TbTaSi2(100) in Cmcm | ML-r²SCAN | work function 3.90 eV